# Surrogate-model predictions for real and hypothetical materials

| crystal | symmetry | functional | result |
|---|---|---|---|
| Cu2AlBO4 | P-3m1 | ML-HSE06 hybrid DFT | high-frequency dielectric constant 4.49 |
| ZnN2O2F4 | I222 | ML-HSE06 hybrid DFT | high-frequency dielectric constant 2.32 |
| La2YB3N6 | P-1 | ML-HSE06 hybrid DFT | high-frequency dielectric constant 5.36 |
| KLiY2O4 | Cmcm | ML-r2SCAN and HSE06 | high-frequency dielectric constant 3.28 |
| Li6CdGe3Te2S8 | P1 | ML-HSE06 hybrid DFT | high-frequency dielectric constant 4.80 |
| C13H11ClO3 | P2_1 | ML-HSE06 hybrid DFT | high-frequency dielectric constant 2.85 |
| SrMg2N2 | P-3m1 | ML-r2SCAN meta-GGA | electronic part of the relative permittivity at the r²SCAN level 5.31 |
| Li2CrSi4O10 | P-1 | ML-r2SCAN meta-GGA | electronic part of the relative permittivity at the r²SCAN level 2.63 |